compound, symmetry, theory, predicted bandgap energy [eV]
Co2Mn3Ti(PO4)6, Cc, ML-HSE06 hybrid DFT, 2.15
tetragonal K2LaGaSbH5, P4/nmm, ML-HSE06 hybrid DFT, 0.95
tetragonal CuSi2Ge2RhN6, P-4, ML-HSEsol, 2.01
Li2Nb3Se6, Pbcn, ML-HSE06 hybrid DFT, 0.00
orthorhombic Y2PdP3, Pnma, ML-HSE06 hybrid DFT, 0.00
rhombohedral Li3Hf4Pt4In3Sn, R3m, ML-HSE06 hybrid DFT, 1.36
orthorhombic Ba2ZnZrTe5, Cmc2_1, ML-HSE06 hybrid DFT, 0.64
cubic AgCd26Se26Cl, F-43m, ML-HSEsol, 1.22
orthorhombic Ba2CeO4, Pbam, ML-HSE06 hybrid DFT, 4.09
rhombohedral MnHf6I12, R-3, ML-HSE06 hybrid DFT, 0.94
monoclinic FeAsI4, P2/m, ML-HSE06 hybrid DFT, 2.09
orthorhombic Ge2ON2, Cmc2_1, ML-HSE06 hybrid DFT, 4.47
hexagonal ordered NaLiMg0.5Cd0.5TeS, P6_3/mmc, ML-HSE06 hybrid DFT, 2.39
AgCrIO6, P-31c, ML-HSE06 hybrid DFT, 0.99
hexagonal Sc4Ta21V7PS45, P-6m2, ML-HSE06 hybrid DFT, 0.00
rhombohedral Cs2Rb3CuSb2, R-3m, ML-HSE06 hybrid DFT, 1.65